Values estimated by a neural network

With ML-DFT (r2SCAN), we obtain for the (301) surface of MgAl3O [P21/m] a work function of 3.81 eV.